Surrogate-model predictions

According to surrogate HSE06, a substitutional niobium impurity at the carbon site neighboring a substitutional platinum impurity at the silicon site (Nb_C–Pt_Si) in 4H-SiC (P6_3mc) has a pair binding energy for EF = Ev + Eg/2 (isolated defects minus complex) of 1.69 eV. According to estimated HSE06, a substitutional lithium impurity at the gallium site neighboring a gallium vacancy (Li_Ga–V_Ga) in GaN has a pair binding energy for (Li_Ga–V_Ga)^× formed from Li_Ga′ + V_Ga^• (isolated defects minus complex) of 1.72 eV.